Within ML-r²SCAN+rVV10, Ag2CdSnS4 in I-42m is found to have an estimated dE_g/d ln V of -1.18 eV.